Learned estimates of DFT results.

| formula | symmetry | case | functional | remark | result |
|---|---|---|---|---|---|
| Ba3Pd4Ru4 | Immm | - | ML-r²SCAN | - | plasmonic quality factor −ε1/ε2 at 633 nm 0.05 |
| La₁₀Mg₂Al₃₀Zn₃Cu₅ | Pm | - | ML-r²SCAN | - | stiffness matrix element C66 57.7 GPa |
| ScZn2Pt | F-43m | - | ML-r²SCAN | - | reflectance dip wavelength 428 nm |
| ZrTa₄ZnAuN | P3̄m1 | - | ML-r²SCAN | - | L* (CIELAB colour) 79.0 |
| Sb₁₅SnBi₄ | P4/mmm | - | ML-r2SCAN+rVV10 | - | volume-normalized absorption cross section of a small nanosphere in water (700–1350 nm) 1.31 μm²/μm³ |
| Hf₂Ti₂FeCoAu₂ | P2/m | - | ML-r²SCAN | - | magnetic energy difference ΔE = E_other − EFM (lowest-energy other order) -7 meV per magnetic atom |
| Y4Sb3Se | Cmmm | - | ML-r2SCAN+rVV10 | - | cohesive energy with SOC 5.06 eV per atom |
| hafnium boride Hf₄B | Cmcm | - | ML-r²SCAN | - | crystal density 12.7 g/cm³ |
| In₀.₅Al₀.₁₈₇₅Ga₀.₃₁₂₅As/In₀.₈₇₅Ga₀.₁₂₅As interface (substrate: In₀.₂₅Ga₀.₇₅As(110)) | - | - | ML-HSE06 + SOC | - | predicted band gap Eg of In₀.₈₇₅Ga₀.₁₂₅As 0.397 eV |
| strontium barium molybdenum nitride Sr₂BaMoN₄ | Pmn2₁ | - | ML-r²SCAN | - | electron density-of-states effective mass 1.86 m₀ |
| ordered Hf₄.₅Ti₁.₅N | P3̄m1 | - | ML-r²SCAN | - | net spin moment 0.000 Bohr magnetons per atom |
| Ti-V-Mg compound Ti₃VMg₂ | Cmmm | - | ML-r²SCAN | - | cohesive energy (E_coh) 3.64 eV per atom |
| BaZn₃ScAlO₇ | P6₃mc | - | ML-r²SCAN | - | Eg (r2SCAN, no SOC) 3.22 eV |
| Ca2ZrSiN4 | Cc | - | ML-r²SCAN | - | wavenumber ν̃ of the most intense IR line 678 cm⁻¹ |
| PtSn deposited on ZnO(101̄0) | - | - | ML-r2SCAN with HSE06 band edges | this method failed a lab check | p-SBH 2.41 eV |
| Ta-Ni-Sn compound TaNiSn | F4̄3m | - | ML-r²SCAN | - | cohesive energy (E_coh) 5.40 eV per atom |
| C-type Lu₂O₃(110) covered by cubic Co₂MnSi(110) | - | - | ML-r2SCAN+rVV10 | - | interface dipole (ID) 2.10 eV |
| Sr-Pd-Ga compound SrPdGa₆ | P1 | - | ML-r²SCAN | - | mean imaginary dielectric constant ε₂ due to interband transitions at wavelengths of 800 to 2500 nm 41.4 |
| TaBe12 | I4/mmm | - | ML-r²SCAN | - | imaginary part of the interband dielectric function at 5 eV 12.2 |
| Zn₂GeSiSb₄ | I4̄ | V(Zn) center, under the most favorable growth conditions for the defect | ML-r2SCAN+rVV10 with HSE06 band edges | further charges may be stable | E_form at the VBM (q = 0) 1.54 eV |
| tantalum lead boride Ta₅PbB₂ | C2/m | - | ML-r²SCAN | - | solar absorptivity of the opaque material 45.6 % |
| Zr-Nb-W compound ZrNb₁₄W | Cmmm | - | ML-r²SCAN | - | optical reflectivity R at 450 nm 55.0 % |
| ordered Ta₀.₅Nb₀.₅Co | Fm3̄m | - | ML-r²SCAN | - | net spin moment 0.874 Bohr magnetons per atom |
| Y₂HfSnW₂O₁₂ | P2 | - | ML-r²SCAN | - | highest longitudinal piezoelectric charge constant d 9.3 pC/N |